Crystal	Theory	Grain boundary segregation free energy [eV]
tin in palladium at 650 K	ML-DFT-r2SCAN	-0.24